Approximate values: calculated results with some random noise added.

This section concerns vacancy-mediated magnesium diffusion on the calcium sublattice in fluorite-type calcium fluoride (Fm-3m, -2 charge state), whose migration barrier in all three dimensions in approximate r2SCAN is about 1.18 eV.
The approximate r2SCAN data give the impurity segregation energy (interface minus bulk In0.25Ga0.75N) for P in place of N at the interface of In0.25Ga0.75N on GaN(0001) (2.85×10¹⁴ per cm²) as about -0.2 eV.
When the interface of In0.25Ga0.75N on GaN(0001) is treated with approximate HSE06, the hole barrier from In0.25Ga0.75N into GaN is about 0.26 eV.
In the approximate r2SCAN description of vacancy-mediated manganese diffusion on the silver sublattice in Ag (silver), the activation energy of diffusion is 1.39 eV.
The approximate HSE06 functional places the pairing energy for N_O^{-} + Zn_i^{2+} -> (N_O–Zn_i)^{+} (isolated defects minus complex) for interstitial zinc neighboring a nitrogen-on-oxygen substitution in ZnO (zinc oxide) at about 1.1 eV.
With exchange and correlation described by approximate PBE0, the (3+/4+) CTL above the VBM for W on In's site next to Zr on In's site in bixbyite In2O3 (Ia-3) is about 2.72 eV.
Estimated migration barrier in all three dimensions for C migration by the interstitial mechanism in Al2O3 (R-3c, corundum, charge +4) (remark: r2SCAN's barrier changed by +0.65 eV from the smaller supercell to the larger, so it may not be converged in the cell's size) (approximate HSE06): 4.25 eV.
Approximate HSE06 metastable (-/0) CTL below the CBM for interstitial oxygen neighboring an yttrium-on-lanthanum substitution in hexagonal lanthana (P-3m1): 1.85 eV.
In this work, the pairing energy for B_Si^{-} + Ti_Hf^{2-} -> (B_Si–Ti_Hf)^{3-} (isolated defects minus complex) for a titanium-on-hafnium substitution neighboring a boron-on-silicon substitution in HfSiO4 (hafnium silicate) (I41/amd) at the approximate HSE06 level is -0.54 eV.
The approximate HSE06 functional places the pairing energy for neutral pair from neutral constituents (isolated defects minus complex) for Sn on Ga's site next to interstitial H in zinc-blende GaAs (F-43m) at 1.49 eV.
The approximate dielectric-dependent hybrid+SOC value of the electron barrier from the first layer into the second layer for the interface of BaSnO3 with BaZrO3, (001) orientation, at the in-plane lattice constant of BaZrO3 (remark: this method failed a lab check: barrier for electrons) is 2.68 eV.
The predicted impurity segregation energy (interface minus bulk GaAs) for Te in place of As at the interface of Al0.25Ga0.75As on GaAs(001) (1.56×10¹⁴ per cm²), using approximate r2SCAN, is about 0.03 eV.
Entry for SrMg2N2(0001) grown on cubic CdSe(110): approximate r2SCAN+rVV10 with HSE06 band edges electron barrier from the substrate into the film = about 2.37 eV.
If you need the impurity segregation energy (interface minus bulk Al0.25Ga0.75As) for antimony substituted for arsenic at the interface of Al0.25Ga0.75As grown on GaAs(001) (1.56×10¹⁴ per cm²), approximate HSE06 gives 0.0 eV.
Within the approximate r2SCAN approximation, the (+/2+) CTL above the VBM for a zirconium-on-aluminum substitution neighboring a fluorine-on-oxygen substitution in alpha-aluminum oxide takes the value about 5.05 eV.
The approximate r2SCAN (VASP, relaxed) prediction for the change in electron Schottky barrier height of a-Ti0.50Si0.50/Si (contact sample 2, dopant: In_Si, plane 5, site 1, NN: 4 Si) is 0.7 eV.
Estimated electron barrier from the substrate into the film for Ta2O5(100) grown on WS2(0001) (approximate r2SCAN+rVV10 with HSE06 band edges): 0.07 eV.
The short answer is that the approximate r2SCAN free energy of grain boundary segregation for Tl-doped hcp-Co at 400 K is -0.59 eV.
